At the ML-r²SCAN level, CuRh3Cr2 (space group P-4m2, #115) shows an estimated energy gap of 0.00 eV.

At the ML-r²SCAN level, Mg3Rb4H10 (space group C2/c, #15) shows an estimated energy gap of 3.84 eV.

At the ML-r²SCAN level, Ag6Br5F (space group C2/m, #12) shows an estimated energy gap of 0.91 eV.

At the ML-r²SCAN level, Zn11PtHf (space group C2/m, #12) shows an estimated energy gap of 0.00 eV.